Machine-learning estimates for known or invented materials (not simulated directly).

Compound & Symmetry & Functional & Rigidity modulus [GPa] \\
\hline
TmMoO$_4$Cl & Pa$\bar{3}$ & ML-DFT-r2SCAN & 28.2 \\
Sc$_2$Zr$_2$Co$_2$Pt$_3$ & Cm & ML-DFT-r2SCAN & 52 \\
BaZn$_2$(PO$_4$)$_2$ & R$\bar{3}$ & ML-DFT-r2SCAN & 42.0 \\
ScCuSb & R3m & ML-DFT-r2SCAN & 52 \\
GaAs$_2$ & Pnma & ML-r2SCAN+rVV10 & 28.7 \\
ordered Cd$_{0.6}$Hg$_{0.4}$Te$_{0.4}$Se$_{0.2}$S$_{0.4}$ & P2$_1$/c & ML-r2SCAN+rVV10 & 13.1 \\
Y$_3$CaAu & Cm & ML-DFT (LDA) & 20.5 \\
Ba$_4$Rh$_2$AuZn & P$\bar{6}$m2 & ML-r2SCAN+rVV10 & 5.8 \\